Ni3Sn8 intermetallic (space group No. 123), (112) surface plane by an ML model of the study of adsorption in HSE06 (starting from r²SCAN's structures) → HSE06 adsorption energy of CO -1.23 eV
Sr2IrIn8 intermetallic (space group No. 123), (107) surface plane by ML-r2SCAN → *H2O adsorption energy ΔE from r2SCAN -0.72 eV
UPd6Si (uranium palladium silicide) (space group No. 123), (111) surface plane by ML-RPBE → RPBE Ead(CO) -0.92 eV
Pd3Sn2Ge (space group P21/c), (100) surface by ML-RPBE → RPBE Ead(CH3) 0.87 eV
K2W3S4 (space group Pm-3m), (111) surface by ML-RPBE → sulfur adsorption energy calculated with the RPBE functional -0.79 eV
Y5Nb15O32 (space group P4), (100) surface by ML-RPBE → nitrogen adsorption energy calculated with the RPBE functional -0.73 eV
C12H13N5O5 (space group No. 4), (101) surface plane by an ML model of the study of adsorption in HSE06+D4 (starting from r²SCAN's structures) → HSE06-D4 adsorption energy of NH3 -0.94 eV
CuGeC (space group No. 164), (0001) surface plane by ML-RPBE → hydrogen adsorption energy calculated with the RPBE functional 0.12 eV